Machine-learning estimates, not calculations

{"formula": "GeO2", "sg": "P3121", "case": "N migration by the interstitial mechanism, α-quartz, charge 0", "xc": "ML-estimated r2SCAN", "migration barrier [eV]": 1.34}
{"formula": "rock-salt MgO", "case": "Ag diffusing interstitially, q = 0", "xc": "surrogate r2SCAN", "migration barrier [eV]": 0.37}
{"formula": "α-Al2O3", "case": "complex of C replacing O and the Cl interstitial", "xc": "estimated HSE06", "remark": "shallow levels aren't counted", "(3−/−) level relative to the valence band maximum [eV]": 5.82}
{"formula": "3C-SiC", "case": "complex of Au replacing C and N replacing C", "xc": "ML-HSE06", "binding energy for Au_C (q = -2) + N_C (q = +1) → (Au_C–N_C) (q = -1) (energy cost of separating the pair) [eV]": 1.25}